Li2NiMn3O8 (R-3m), (10-14) surface, from the bulk band edges
functional: ML-r2SCAN+U
ionization potential: 6.3 eV

natrochalcite-type NaNi₂Mo₂O₁₀H₃ (0 0 1), from the bulk band edges
functional: ML-r2SCAN+U
ionization potential: 7.0 eV

monoclinic Al1 Ce1 Rb1 S4 (1 0 -1) (P2₁/m), from the bulk band edges
functional: ML-r2SCAN+rVV10
ionization potential: 5.2 eV

Zr(NH3)2(BH4)2 (Amm2), (011) surface, from the bulk band edges
functional: ML-r2SCAN+rVV10
ionization potential: 6.0 eV

tetragonal magnesium silicon nitride (MgSiN₂) (I-42d), (1 1 0) surface, from the bulk band edges
functional: ML-HSE
ionization potential: 6.6 eV

monoclinic strontium lutetium oxide (SrLu₂O₄) (C2/c), (1 1 0) surface, from the bulk band edges
functional: ML-r2SCAN+U
ionization potential: 4.5 eV

monoclinic Nb1 O9 P3 (0 1 0) (Cc), from the bulk band edges
functional: ML-r²SCAN
ionization potential: 6.1 eV

BiAuO2 (Pnma), (103) surface, from the bulk band edges
functional: ML-r2SCAN+U
ionization potential: 5.0 eV

tetragonal Ca1 La1 O1 Sb1 (1 0 1) (P4/nmm), from the bulk band edges
functional: ML-HSE
ionization potential: 3.0 eV

triclinic Cr3 O12 V1 (1 -1 1) (P-1), from the bulk band edges
functional: ML-r2SCAN+rVV10
ionization potential: 8.3 eV

tetragonal B1 Li1 Si2 (0 0 1) (P4₂/nmc), from the bulk band edges
functional: ML-HSE
ionization potential: 4.3 eV

GdSbO4 (C2/c), (001) surface, from the bulk band edges
functional: ML-r²SCAN
ionization potential: 7.0 eV

tetragonal beryllium silicon nitride (BeSiN₂) (P-42c), (0 0 1) surface, from the bulk band edges
functional: ML-HSE
ionization potential: 7.0 eV

monoclinic Cr1 Fe1 Mn2 O12 Sb2 (0 1 0) (Cc), from the bulk band edges
functional: ML-r2SCAN+U
ionization potential: 6.6 eV

KRbTa6O16 (P21/c), (010) surface, from the bulk band edges
functional: ML-r²SCAN
ionization potential: 6.5 eV

Rb2MnCl4 (I4/mmm), (001) surface, from the bulk band edges
functional: ML-HSE
ionization potential: 6.1 eV

tetragonal Ba3 Hf1 S5 (1 1 2) (I4/mcm), from the bulk band edges
functional: ML-HSE
ionization potential: 3.8 eV

rhombohedral LAO (LaAlO₃) (R-3c), (10-11) surface, from the bulk band edges
functional: ML-r²SCAN
ionization potential: 6.2 eV

monoclinic C6 Cs2 Na1 O6 Rh1 (0 1 0) (P2₁/c), from the bulk band edges
functional: ML-HSE
ionization potential: 6.1 eV

triclinic C₂₈H₃₆O₂S₄Si₂ (0 0 1) (P-1), from the bulk band edges
functional: ML-HSE
ionization potential: 5.1 eV

beta-Ca₃Al₂N₄ (1 1 0), from the bulk band edges
functional: ML-r²SCAN
ionization potential: 3.1 eV

rhombohedral Cl6 Ga1 Rh1 (02-21) (R-3), from the bulk band edges
functional: ML-HSE
ionization potential: 8.4 eV

rhombohedral Al7 Ga1 O12 (01-12) (R-3), from the bulk band edges
functional: ML-r²SCAN
ionization potential: 7.7 eV

tetragonal Fe1 Mn1 Se2 (1 0 0) (I-42d), from the bulk band edges
functional: ML-r²SCAN
ionization potential: 5.8 eV